Surrogate-model predictions for materials that may not exist:

Calculations on the (0001) Zn5SeS4 surface (R3m) with ML-r2SCAN+rVV10 yield a valence band maximum below the vacuum level of 6.08 eV. With ML-r2SCAN, we obtain for Zn2(BO3)Br (R-3c) an effective hole mass of 3.07 mₑ. Calculations on RhAgMgBr3Cl3 (P1) with ML-r2SCAN+rVV10 (remark: without LO-TO splitting) yield a highest-frequency Γ mode without LO–TO splitting of 332 cm-1. Calculations on a neutral Al vacancy in Al3Ge2 (P4/mbm) (Al-rich) with ML-r2SCAN yield a formation energy E_f of 0.02 eV. Calculations on the (110) SrGe2O4 surface (P21/c) with ML-r2SCAN yield a valence band maximum below the vacuum level of 5.49 eV. Calculations on AgY4Li3Se2S6 (C2/m) with ML-r2SCAN yield a shear modulus of elasticity of 28.4 GPa. With ML-r2SCAN, we obtain for WAuK2O6 (I4/mmm) a heat of formation of -1.60 eV per atom. Calculations on Ag2ZnP8 (P21/c) (temperature: 300) with ML-r2SCAN+rVV10 yield an isotropic average of the lattice thermal conductivity tensor at room temperature without isotopic disorder (phonon Boltzmann equation, r2SCAN meta-GGA) of 0.90 W/m-K. With ML-LDA, we obtain for the (011) NbLi3O surface (Cmcm) a surface energy σ of 0.87 J/m2. Calculations on ZnMg2La (P4mm) with ML-r2SCAN yield an ωp of 3.85 eV. Calculations on the (110) SnPd3O8 surface (P21/c) (from the bulk band edges) with ML-r2SCAN yield a valence band maximum below the vacuum level of 7.69 eV. With ML-r2SCAN+rVV10, we obtain for MgCeNa2Te4 (P2/m) an effective hole mass of 1.31 mₑ. Calculations on the (111) AlHo3N surface (Pm-3m) with ML-r2SCAN yield a surface energy σ of 1.63 J/m2. Calculations on the F_O defect in Zn2OS (R3m) (in the growth that favours it most) with ML-r2SCAN+rVV10 with HSE06 band edges (remark: further charges may be stable) yield a defect formation energy at mid-gap of -0.21 eV. With ML-r2SCAN, we obtain for Ni8Y13Ge2BSe2 (Immm) an ωp of 1.88 eV. Calculations on the junction between Al0.8125Ga0.1875As0.75P0.25 and GaAsSb (Sb content 43.75%), (001) orientation, at the in-plane lattice constant of GaSb with ML-HSE06+SOC (remark: this method failed a lab check) yield an electron barrier from Al0.8125Ga0.1875As0.75P0.25 into GaAs0.5625Sb0.4375 of -0.21 eV.